Machine-learning estimates, not calculations

Crystal	Functional	Separation work [J/m²]
Ru$_4$Si$_3$(010) on YZn(110)	estimated r²SCAN+rVV10	3.3